Machine-learning estimates, not calculations

Be(0001) with a Mg(10-10) overlayer by surrogate r2SCAN+rVV10 => ideal work of separation 1.75 J m⁻²
rhombohedral BaTiO3(11-20) with a KNdS2(10-14) overlayer by surrogate r2SCAN+rVV10 => ideal work of separation 0.86 J m⁻²
HgCdTe2(112) [zincblende (110)] with a SrTiO3(110) overlayer by surrogate r2SCAN+rVV10 => ideal work of separation 0.35 J m⁻²
I4/mmm Pt2Si(101) on P63/mmc Lu(0001) by surrogate r2SCAN+rVV10 => ideal work of separation 3.91 J m⁻²
R-3m MoB2(01-12) on P63mc MgTe(10-10) by surrogate r2SCAN+rVV10 (remark: this method failed a lab check: work of separation) => ideal work of separation 1.52 J m⁻²
Sr2B2O5(001) with a CuInS2(110) overlayer by surrogate r2SCAN+rVV10 => ideal work of separation 1 J m⁻²
Li2Te(110) with an Al(100) overlayer by surrogate r2SCAN+rVV10 (remark: this method failed a lab check: work of separation) => ideal work of separation 0.43 J m⁻²
LaOCl(001) with a Sc5Ge3(10-10) overlayer by surrogate r2SCAN+rVV10 (remark: this method failed a lab check: work of separation) => ideal work of separation 0.8 J m⁻²